Estimated by a model fitted to DFT

According to ML-estimated r2SCAN+rVV10, the Be (0001)/Ga2O3 (100) (β-gallia structure) interface (remark: this method failed a lab check: a work of adhesion's change between two substrates) has an ideal work of separation of 0.6 J/m2.
At the ML-estimated r2SCAN+rVV10 level, Pnma FeB(210) on F-43m CdS(100) (remark: this method failed a lab check: work of separation) shows an ideal work of separation of 1.5 J/m2.
According to ML-estimated r2SCAN+rVV10, a LaPd3 (111) [Pm-3m]/Sb (0001) [R-3m] junction has an ideal work of separation of 1.4 J/m2.
At the ML-estimated r2SCAN+rVV10 level, an Y2BiO2 (103) [I4/mmm]/ScS (100) [Fm-3m] junction shows an ideal work of separation of 1 J/m2.
According to ML-estimated r2SCAN+rVV10, I41/amd Mo2N(101) on Pm-3m LaMg(100) has an ideal work of separation of 3.3 J/m2.
At the ML-estimated r2SCAN+rVV10 level, a ZrN (100) [Fm-3m]/NdHg (111) [Pm-3m] junction shows an ideal work of separation of 1.6 J/m2.
According to ML-estimated r2SCAN+rVV10, a NbIr (101) [P4/mmm]/Al (100) [Fm-3m] junction has an ideal work of separation of 3.7 J/m2.
At the ML-estimated r2SCAN+rVV10 level, a NiSb2 (010) [Pnnm]/CoAl (100) [Pm-3m] junction shows an ideal work of separation of 3.6 J/m2.
According to ML-estimated r2SCAN+rVV10, a NbP (001) [I41md]/Au (100) [Fm-3m] junction has an ideal work of separation of 3.7 J/m2.
At the ML-estimated r2SCAN+rVV10 level, a W2C (101) [Pbcn]/Ta (110) [Im-3m] junction shows an ideal work of separation of 5.3 J/m2.
At the ML-estimated r2SCAN+rVV10 level, Imm2 Cu2SnTe3(010) on I4/mmm Rb2HgO2(101) (remark: this method failed a lab check: work of separation) shows an ideal work of separation of 0.3 J/m2.
According to ML-estimated r2SCAN+rVV10, the Ni (001)/TaN-ended Ta2N (10−11) (ε-Fe2N type) interface (remark: this method has passed no lab check, and failed one on pairs that react) has an ideal work of separation of 3.6 J/m2.
At the ML-estimated r2SCAN+rVV10 level, a SrTa2O6 (100) [Pnma]/Ca3WO6 (010) [P21/c] junction shows an ideal work of separation of 2.5 J/m2.
According to ML-estimated r2SCAN+rVV10, an InF3 (01-12) [R-3c]/Ca3V2O8 (100) [C2/m] junction has an ideal work of separation of 1.2 J/m2.
According to ML-estimated r2SCAN+rVV10, a Hf2Si (101) [I4/mcm]/MgAu (100) [Pm-3m] junction has an ideal work of separation of 3.1 J/m2.
At the ML-estimated r2SCAN+rVV10 level, a Ti (10-10) [P63/mmc]/HfRu (110) [Pm-3m] junction shows an ideal work of separation of 4.4 J/m2.
According to ML-estimated r2SCAN+rVV10, a TiB (001) [Pnma]/V3Sn (100) [Pm-3n] junction has an ideal work of separation of 4.4 J/m2.
According to ML-estimated r2SCAN+rVV10, a PdCu3 (100) [Pm-3m]/PtGe2 (010) [Pnnm] junction has an ideal work of separation of 2.8 J/m2.
According to ML-estimated r2SCAN+rVV10, Immm V3B4(001) on Pbcn FeAl3Si2(001) has an ideal work of separation of 4.6 J/m2.
According to ML-estimated r2SCAN+rVV10, Pmn21 Ag3AsS4(010) on Fm-3m CeO2(111) has an ideal work of separation of 0.6 J/m2.
According to ML-estimated r2SCAN+rVV10, a LaSn3 (110) [Pm-3m]/FeAl6 (111) [Cmcm] junction has an ideal work of separation of 1.6 J/m2.
At the ML-estimated r2SCAN+rVV10 level, an AlF3 (01-12) [R-3c]/Ca3PN (110) [Pm-3m] junction shows an ideal work of separation of 0.7 J/m2.
At the ML-estimated r2SCAN+rVV10 level, Pm-3m SrHg(111) on P6/mmm SrPd5(0001) shows an ideal work of separation of 3.5 J/m2.
At the ML-estimated r2SCAN+rVV10 level, a CoSi (110) [P213]/GaSb (110) [F-43m] junction (remark: this method failed a lab check: work of separation) shows an ideal work of separation of 1.4 J/m2.